Machine-learning estimates, not calculations

We ran surrogate hybrid DFT (HSE06) on I on O's site next to Si on Hf's site in monoclinic HfO2 in P21/c and found that its complex binding energy ((I_O-Si_Hf)⁷⁺ from I_O⁵⁺ + Si_Hf⁺ + h⁺, isolated defects minus complex) is 2.26 eV.
We ran ML-predicted hybrid DFT (HSE06) on C on B's site next to F on N's site in h-BN in P63/mmc and found that its complex binding energy (neutral pair from neutral constituents, isolated defects minus complex) is 1.63 eV.